According to an ML model of the study of a defect (r2SCAN, against HSE06's band edges), the point defect H(i) in hexagonal strontium hexagallate (space group P63/mmc) (remark: further charges may be stable) has an energy of formation of the defect with the Fermi energy at the gap centre, in the growth limit that favours it of 0.07 eV.